Estimates, from a fitted model

For each compound: ML-estimated atomic volume [Å³]; ML-estimated temperature of fusion [K]; ML-estimated bulk modulus [gigapascals]; ML-estimated thermal conductivity κ [W/(cm K)]
C9H4BAl2O2 | 13.24 750 20.7 0.048
SrNdFeWO6 | 12.72 1800 148 0.021
Ta2O3 | 12.56 2300 181 0.071
FeAsSe4 | 22.8 840 29.6 0.025
Ag6H2WBr2O2 | 17.37 800 46.5 0.0053
SrIr2Ga5 | 18.29 1300 104 0.09
Zn3CaH3O3F3 (P6_3/m) | 10.61 980 68 0.018
SnMo6Br14 | 29.4 690 16.4 0.0078
RbS3FeN3 | 21.0 610 17.0 0.023
KCu4BS4 | 17.58 1200 58 0.008
TaWS4 | 18.50 1600 60 0.15
MnAsF7 | 14.06 540 16.4 0.020
Gd5P3 | 24.7 2100 74 0.030
Ba(AuGe)2 | 22.2 1300 72 0.25
LuNb3S6 | 19.10 1900 100 0.046
NaLaTeP2H4O7 | 13.19 820 40.0 0.013
Zn3H4As2O10 | 11.00 940 61 0.024
TlH4NBr4 | 21.4 420 11.1 0.0046
BaAgSb3O9 | 13.74 1500 123 0.025
BC2H9N | 8.42 340 11.7 0.025
K0.04Cs0.96NiF3 | 17.22 1200 40.2 0.019
Ba2Sr2P2Se | 32.3 1700 37.7 0.009
TaGaW | 15.91 2200 227 0.16
Hg3As0.08N1.92O8 | 14.23 610 38.0 0.010
Li3HoB3IO7 | 12.98 1300 64 0.019
Cd3Se2MoO10 | 14.45 1100 55 0.012
Sr6Ba3S5 (P4_2mc) | 38.0 1600 29.2 0.068
Na2Zn3P4H4O12 | 12.11 840 39.0 0.014
RbTlC4N4 | 22.3 360 9.5 0.013
Li2FeF4 | 10.74 1000 69 0.025
C6H7ClO | 10.27 380 9.5 0.021
Ni2SnO | 13.04 1300 132 0.29